Ba2NdNbO6 [P21/c] by ML-r2SCAN (remark: 4f levels left out) => ∂E_g/∂p 16 meV/GPa
Y4Ti3O12 [No. 2] by ML-r2SCAN => ∂E_g/∂p 3 meV/GPa
Y2In3Ag4F19 [No. 63] by ML-r2SCAN => ∂E_g/∂p -32 meV/GPa
AlTeSb [No. 160] by ML-r2SCAN+rVV10 => ∂E_g/∂p -131 meV/GPa
Sr2TiSnO6 [No. 123] by ML-r2SCAN+U => ∂E_g/∂p 24 meV/GPa
NiMn2O3 [Pnma] by ML-r2SCAN => ∂E_g/∂p 10 meV/GPa
Sr2NbO(PO4)2F [No. 4] by ML-r2SCAN => ∂E_g/∂p 18 meV/GPa
ZnEuAgO3 [No. 12] by ML-r2SCAN => ∂E_g/∂p 5 meV/GPa